Machine-learning estimates, not calculations

At the estimated r²SCAN+rVV10 level, a Ru (0001) coating on V₂C (111) (remark: this method has passed no lab check, and failed one on pairs that react) shows a work of interfacial separation per unit area of 4.45 J/m². According to estimated r²SCAN+rVV10, rhombohedral B₆O (10-11) on an orthorhombic GeSe (100) substrate has an interface separation energy of 1.76 J/m². At the estimated r²SCAN+rVV10 level, tetragonal VNi₃ (001) on a tetragonal NbPd₃ (001) substrate shows an interface separation energy of 5.08 J/m². According to estimated r²SCAN+rVV10, hexagonal Ba₄Ta₂O₉ (0001) on a cubic Cu₂O (111) substrate has an interface separation energy of 0.71 J/m². According to estimated r²SCAN+rVV10, hexagonal Be (10-11) on a tetragonal Mo₂B (211) substrate has an interface separation energy of 4.42 J/m². At the estimated r²SCAN+rVV10 level, hexagonal Lu (0001) on a cubic LiTl (100) substrate shows an interface separation energy of 2.1 J/m². According to estimated r²SCAN+rVV10, orthorhombic Ni₂Si (100) on a cubic NaF (100) substrate (remark: this method failed a lab check: work of separation) has an interface separation energy of 0.84 J/m². According to estimated r²SCAN+rVV10, orthorhombic V₃B₄ (001) on a cubic Pd₃Sn (111) substrate has an interface separation energy of 3.88 J/m². According to estimated r²SCAN+rVV10, tetragonal GeO₂ (110) on a monoclinic Ba₂Bi₂O₅ (011) substrate has an interface separation energy of 0.87 J/m². According to estimated r²SCAN+rVV10, cubic Al (111) on a hexagonal BaAgP (0001) substrate (remark: this method failed a lab check: work of separation) has an interface separation energy of 0.63 J/m². According to estimated r²SCAN+rVV10, a Pb (001) coating on NaCl (001) (remark: this method failed a lab check: a work of adhesion's change between two substrates) has a work of interfacial separation per unit area of 0.23 J/m². According to estimated r²SCAN+rVV10, Cr(110) on B-ended MoB2(0001) (rhombohedral MoB2 structure) (remark: this method has passed no lab check, and failed one on pairs that react) has a work of interfacial separation per unit area of 4.84 J/m². According to estimated r²SCAN+rVV10, cubic LaSn₃ (111) on a trigonal Co₂AlSi₂ (0001) substrate has an interface separation energy of 1.9 J/m². According to estimated r²SCAN+rVV10, an Au (001) coating on Mo-terminated Mo₃Si (001) (remark: this method has passed no lab check, and failed one on pairs that react) has a work of interfacial separation per unit area of 3.23 J/m². According to estimated r²SCAN+rVV10, Pt(111) on C-ended WC(0001) (tungsten carbide structure) (remark: this method has passed no lab check, and failed one on pairs that react) has a work of interfacial separation per unit area of 4.65 J/m². At the estimated r²SCAN+rVV10 level, tetragonal Sn (110) on a hexagonal Ru (10-10) substrate shows an interface separation energy of 3.46 J/m². At the estimated r²SCAN+rVV10 level, trigonal Ni₂In₃ (10-10) on a hexagonal ZnO (10-10) substrate (remark: this method failed a lab check: work of separation) shows an interface separation energy of 1.56 J/m². According to estimated r²SCAN+rVV10, tetragonal PdHg (101) on a tetragonal Ti₂N (110) substrate has an interface separation energy of 3.33 J/m². At the estimated r²SCAN+rVV10 level, orthorhombic BaZnF₄ (010) on a rhombohedral RbLuO₂ (0001) substrate shows an interface separation energy of 0.3 J/m². According to estimated r²SCAN+rVV10, tetragonal Y₂BiO₂ (001) on a cubic TaIr₃ (111) substrate has an interface separation energy of 3.08 J/m². According to estimated r²SCAN+rVV10, hexagonal NbB₂ (0001) on a rhombohedral RbDyO₂ (10-11) substrate (remark: this method failed a lab check: work of separation) has an interface separation energy of 0.71 J/m². According to estimated r²SCAN+rVV10, cubic TiTc (100) on a tetragonal Cu₂ZnSnSe₄ (001) substrate (remark: this method failed a lab check: work of separation) has an interface separation energy of 3.23 J/m². According to estimated r²SCAN+rVV10, cubic ThN (100) on a cubic Li (100) substrate has an interface separation energy of 1.34 J/m². At the estimated r²SCAN+rVV10 level, trigonal CaO₂H₂ (0001) on a rhombohedral GaF₃ (0001) substrate shows an interface separation energy of 0.53 J/m².